# Estimates from a network trained on simulations (not simulated directly)

ML-r2SCAN+rVV10 predicts that Ga₂La₂Te (#166) has a small-sphere absorption in water over the 700–1350 nm range of 5.32 μm²/μm³. ML-DFT-r2SCAN predicts that Zn₈Pd₃Tm₃ (#71) has a small-sphere absorption in water over the 700–1350 nm range of 3.71 μm²/μm³.